Estimated by a model fitted to DFT

Q: What does ML-estimated HSE06 give for substitutional hafnium on the aluminum site neighboring substitutional sulfur on the oxygen site (Hf_Al–S_O) in theta-alumina?
A: The binding energy E_b for (Hf_Al–S_O)′ from Hf_Al′ + S_O× (energy cost of separating the pair) is 0.63 eV.

Task: estimate the ML-predicted HSE06 result for substitutional phosphorus on the hafnium site neighboring substitutional tin on the hafnium site (P_Hf–Sn_Hf) in monoclinic hafnium oxide (remark: shallow levels aren't counted).
Answer: (5-/3-) transition level above the valence band 5.42 eV

Task: estimate the ML-HSE06 result for substitutional fluorine on the oxygen site neighboring a carbon interstitial (F_O–C_i) in monoclinic gallium oxide.
Answer: binding energy E_b for Fermi level in the middle of the gap (energy cost of separating the pair) -0.61 eV

Task: estimate the ML-estimated HSE06 result for substitutional gold on the germanium site neighboring substitutional bismuth on the silicon site (Au_Ge–Bi_Si) in zinc-blende SiGe (F-43m) (an ordered alloy).
Answer: binding energy E_b for (Au_Ge–Bi_Si)′′ from Au_Ge′′ + Bi_Si• + e⁻ (energy cost of separating the pair) 1.17 eV

Task: estimate the ML-predicted HSE06 result for substitutional germanium on the gallium site neighboring a chromium interstitial (Ge_Ga–Cr_i) in ZB gallium arsenide.
Answer: binding energy E_b for neutral defects (energy cost of separating the pair) 0.13 eV

Task: estimate the ML-HSE06 result for substitutional yttrium on the gallium site neighboring substitutional zinc on the gallium site (Y_Ga–Zn_Ga) in wurtzite gallium nitride (P63mc).
Answer: binding energy E_b for (Y_Ga–Zn_Ga)× from Y_Ga× + Zn_Ga× (energy cost of separating the pair) 0.12 eV

Q: What does ML-HSE06 give for substitutional gallium neighboring substitutional zinc (Ga_Ge–Zn_Ge) in diamond-cubic germanium (remark: shallow levels aren't counted)?
A: The (2-/-) double acceptor level above the valence band is 0.27 eV.

Task: estimate the surrogate HSE06 result for substitutional potassium on the carbon site neighboring a nitrogen interstitial (K_C–N_i) in 4H-silicon carbide (P63mc).
Answer: binding energy E_b for neutral defects (energy cost of separating the pair) 2.07 eV

Task: estimate the surrogate HSE06 result for vacancy-assisted diffusion of substitutional lithium on yttrium sites in rhombohedral yttrium oxyfluoride (charge state -5).
Answer: migration barrier 2.34 eV

Task: estimate the surrogate HSE06 result for substitutional gallium on the oxygen site neighboring substitutional magnesium on the lanthanum site (Ga_O–Mg_La) in hexagonal lanthanum oxide (P-3m1) (remark: shallow levels aren't counted).
Answer: (3-/2-) triple acceptor level above the valence band 4.49 eV

Task: estimate the estimated r2SCAN result for S_i migration in rhombohedral lanthanum aluminate (charge state -2).
Answer: migration barrier 1.32 eV

Task: estimate the surrogate HSE06 result for Fe on Al's site next to Fe on Al's site in wurtzite AlN (P63mc) (remark: shallow levels aren't counted).
Answer: (0/+) donor level above the valence band 0.33 eV